A fitted model's guesses for known or invented materials (not calculations)

Within ML-hybrid DFT (HSE06), N_Te in tetragonal CdCu₂SiTe₄ (#121) (remark: further charges may be stable) is found to have a (0/-) CTL above the VBM of 0.04 eV.

Fm-3m SrCl2(111) on I4/mmm Ba3In2O6(001) was studied in ML-r²SCAN+rVV10 with HSE06 band edges, where its VBO (SrCl₂ relative to Ba₃In₂O₆) equals -1.87 eV.